ML estimates for materials that may not exist

At the ML-r²SCAN level, BaFe2N2(010) surface [#72] (from the bulk band edges) shows an E_vac − E_VBM of 1.8 eV.
According to ML-HSE, BaHf(AsO4)2(11-1) surface [#12] (from the bulk band edges) has an E_vac − E_VBM of 8.8 eV.